At the ML-DFT-r2SCAN level, the (110) facet of Cs7KV8N16 (space group I-43m) shows an ionization potential of 2.66 eV. According to ML-r2SCAN with HSE06 band edges, a Bi atom occupying a Zn lattice site (BiZn) in CdZn7Se8 (space group F-43m) (remark: further charges may be stable) has an acceptor level (0/−) above Ev of 2.09 eV.